# Predictions of a model fitted to DFT for known or invented materials (not simulated directly)

monoclinic TaO5P in No. 9 | ML-r²SCAN + SOC | valence-band spin-splitting strength α_v: 0.0734 eV Å
K3CrS5 in P63/mcm | ML-r²SCAN | product of bulk resistivity and mean free path (ρ_0λ) along the optimal axis: 25.3 ×10⁻¹⁶ Ω m²
monoclinic Ca5SeS4 in No. 12, F_Se center, Δμ at the growth limit of lowest defect ΔH_f | ML-r²SCAN with HSE06 band edges (remark: further charges may be stable) | E_form at the VBM (q = +1): -2.02 eV
CaNiCuSb2 in I-4m2 | ML-r²SCAN | density of states at the Fermi energy including spin-orbit interaction: 0.296 per eV per atom
monoclinic ZnSc6Se5 in No. 12 | ML-r²SCAN | density of states at the Fermi level: 0.365 per eV per atom
Ba5NiBPb5O4 in I4/mmm | ML-r²SCAN | spin polarization at the Fermi level: 3 %
Li2CeI6 in P-31m | ML-r²SCAN+rVV10 shifted to the HSE06 gap | theoretical maximum power conversion efficiency of a 0.5 μm thick solar cell from direct absorption: 20.8 %
orthorhombic WMoSr2O5 in No. 17 | ML-r²SCAN | spontaneous magnetization: 0.003 T